V5P3 (vanadium phosphide) (P63/mcm, hexagonal), (10-10) face by ML-r²SCAN => work function 4.63 eV